Estimates from a network trained on simulations for possibly hypothetical materials

With ML-r²SCAN, we obtain for tetragonal BaFeAlSn<sub>2</sub> (I4mm, tetragonal) a minimum unscreened plasma energy over polarizations of 2.0 eV. With ML-r²SCAN, we obtain for orthorhombic K<sub>2</sub>RhCuZn (Imm2, orthorhombic) a minimum unscreened plasma energy over polarizations of 2.5 eV.